Cu (111) coating on Si3N4 (10−10) (β-silicon nitride structure) | ML-r2SCAN+rVV10 (remark: this method failed a lab check) | ideal work of separation (W_sep): 1.9 J m⁻²
cubic lanthanum gallium oxide | ML-r2SCAN | r2SCAN electronic dielectric constant: 4.8
glassy As28Ga22S50 | ML-r2SCAN with HSE06's shift (remark: a learned potential made the glass; this method failed a lab check) | estimated Tauc gap: 1.7 eV
Rb3V6SeI17 in C2/c | ML-r2SCAN+rVV10 | effective mass of electrons: 9 m_e